Estimates from a network trained on simulations for known or invented materials (not calculations).

CaMn2(CO3)4 in P-1 by ML-r2SCAN+U -> predicted energy gap 1.36 eV
Lu2B6Ir2OsPb3 in Pc by ML-r2SCAN meta-GGA -> predicted energy gap 0.00 eV